| Formula | Symmetry | Method | Result |
|---|---|---|---|
| KSr₃LaSiO₇ | Pmmm, orthorhombic | ML-r²SCAN | hole eff. mass 2.3 m_e |
| bismuth metasilicate | Cmc2₁, orthorhombic | ML-r²SCAN | α_V/3 at 300 K 9 10⁻⁶/K |